Learned estimates of DFT results for possibly hypothetical materials (not first-principles results).

## Y2SnI2 in R-3m, (20-25) surface
ML-r²SCAN+rVV10 results
ionization potential (IP): 4.25 eV